Ni(100)/ML WSi2N4
functional: ML-r²SCAN+rVV10
rigid work of separation: 0.78 J/m2

Au(100)/ML PbI2
functional: ML-r²SCAN+rVV10
rigid work of separation: 0.44 J/m2

Pd(111)/ML PbI2
functional: ML-r²SCAN+rVV10
rigid work of separation: 1.11 J/m2

monolayer WSi2N4 on In(001)
functional: ML-r²SCAN+rVV10
rigid work of separation: 0.31 J/m2

Rh(100)/ML GaSe
functional: ML-r²SCAN+rVV10
rigid work of separation: 1.29 J/m2

monolayer WSi2N4 on TiC(100)
functional: ML-r²SCAN+rVV10
rigid work of separation: 0.40 J/m2

NbS2/ML PtTe2
functional: ML-r²SCAN+rVV10
rigid work of separation: 0.40 J/m2

RhTe2/ML SnS
functional: ML-r²SCAN+rVV10
rigid work of separation: 0.40 J/m2

monolayer PbI2 on TiS2
functional: ML-r²SCAN+rVV10
rigid work of separation: 0.20 J/m2

1T-TaS2/ML phosphorene
functional: ML-r²SCAN+rVV10
rigid work of separation: 0.31 J/m2

Ir(111)/ML ZrS2
functional: ML-r²SCAN+rVV10
rigid work of separation: 1.67 J/m2

NbSe2/ML SnS
functional: ML-r²SCAN+rVV10
rigid work of separation: 0.40 J/m2

Rh(100)/ML phosphorene
functional: ML-r²SCAN+rVV10
rigid work of separation: 4.76 J/m2

Pt3Sn(111)/ML Bi2Te3
functional: ML-r²SCAN+rVV10
rigid work of separation: 1.13 J/m2

TiSe2/ML WSe2
functional: ML-r²SCAN+rVV10
rigid work of separation: 0.29 J/m2

monolayer WSe2 on NbN(100)
functional: ML-r²SCAN+rVV10
rigid work of separation: 0.89 J/m2